A fitted model's guesses for materials that may not exist.

We ran ML-r²SCAN+rVV10 on Fm-3m TiC(100) on P6222 NbSi2(10-10), fit 2 (remark: this method failed a lab check) and found that its work of separation is 2.63 J/m².
When the ZnS (100) (F-43m)/CuNbO3 (021) (C2/m) interface is calculated with ML-r²SCAN+rVV10 (remark: this method failed a lab check), the work of separation is 0.93 J/m².
When the Ge2Sb2Te5 (0001) (P-3m1)/InI (001) (Cmcm) interface, fit 3 is calculated with ML-r²SCAN+rVV10 (remark: this method failed a lab check), the work of separation is 0.29 J/m².
When the Zr3O (11-23) (R-3c)/Ca3BiN (110) (Pm-3m) interface, fit 3 is calculated with ML-r²SCAN+rVV10 (remark: this method failed a lab check), the work of separation is 1.43 J/m².
When Im-3m K(100) on Pm-3m BaSnO3(100) is calculated with ML-r²SCAN+rVV10 (remark: this method failed a lab check), the work of separation is 1.55 J/m².
When Pm-3m LaPd3(110) on Ama2 Sr2GeSe4(100) is calculated with ML-r²SCAN+rVV10 (remark: this method failed a lab check), the work of separation is 1.55 J/m².
We ran ML-r²SCAN+rVV10 on the Nb2O5 (100) (C2/c)/SrNiF6 (11-20) (R-3m) interface (remark: this method failed a lab check) and found that its work of separation is 0.67 J/m².
We ran ML-r²SCAN+rVV10 on the GdSb (100) (Fm-3m)/Y2O3 (110) (Ia-3) interface (remark: this method failed a lab check) and found that its work of separation is 0.89 J/m².